{"compound": "cubic C(110) deposited on Sr₂NI(0001)", "method": "ML-r2SCAN+rVV10 with HSE06 band edges", "VBM of C relative to Sr₂NI [eV]": -0.56}
{"compound": "CaCl₂ (calcium chloride)", "space_group": "Fm3̄m", "system": "(1 1 1) facet", "method": "ML-r2SCAN+rVV10", "VBM depth below vacuum [eV]": 7.75}
{"compound": "ZrS₃ (zirconium trisulfide)", "space_group": "P2₁/m", "system": "iodine on the sulfur site (I_S)", "method": "ML-HSE", "remark": "further charges may be stable", "(0/+) donor level above the valence band [eV]": 1.90}
{"compound": "HgCl₂ (mercuric chloride)", "space_group": "P3̄m1", "method": "ML-r2SCAN and r2SCAN+rVV10", "static dielectric constant κ": 9.9}